Approximate values: calculated results with some random noise added.

For the metastable trap depth E_c − E_t (0/1+) of the complex formed by a nitrogen atom occupying an oxygen lattice site and a strontium atom occupying a lanthanum lattice site (NO–SrLa) in hexagonal lanthana (P-3m1) (remark: the host may rearrange around N_O–Sr_La(+1); the host may rearrange around N_O–Sr_La(0)), approximate DFT-HSE06 yields 3.3 eV.
With approximate r²SCAN+rVV10 with HSE06 band edges, the electron injection barrier for Cu3Au(111) on ZrO2(210) (polar orthorhombic hafnia structure) is 2.23 eV.
Approximate DFT-r2SCAN puts the 3D migration barrier for migration of the W_{Pt}–V_{Pt} pair in fcc platinum at 3.49 eV.
The approximate DFT-r2SCAN data give the ideal work of separation with unrelaxed surfaces for largely disordered CrHf on amorphous hafnium oxide, with 4.5 O/nm² at the interface (remark: a learned potential made the glass) as 3.17 J/m^2.
For interstitial H in C (Fd-3m), approximate DFT-HSE06 gives the trap depth E_c − E_t (0/1+) as 4.13 eV.
The approximate DFT-r2SCAN result for the interface segregation energy E_seg with respect to bulk Ge of Al in place of Ge or Si at the interface of Ge on Si(001) (1.69×10¹⁴ per cm²) is about 0.1 eV.
For the complex formed by a tin atom occupying a hafnium lattice site and a titanium atom occupying a hafnium lattice site (SnHf–TiHf) in m-hafnia, approximate PBE0 gives the trap level E_t − E_v (0/1+) as 0.52 eV.
The valence band offset ΔE_v (positive if lower in HgCdTe2) that approximate r²SCAN+rVV10 with HSE06 band edges assigns to Ba2ZrO4(001) grown on HgCdTe2(001) [zincblende (100)] is -1.26 eV.
Going by approximate DFT-HSE06, the metastable trap depth E_c − E_t (2-/1-) for the complex formed by an yttrium atom occupying a lanthanum lattice site and an oxygen interstitial (Y_{La}–O_{i}) in hexagonal lanthana (P-3m1) should be about 3.44 eV.
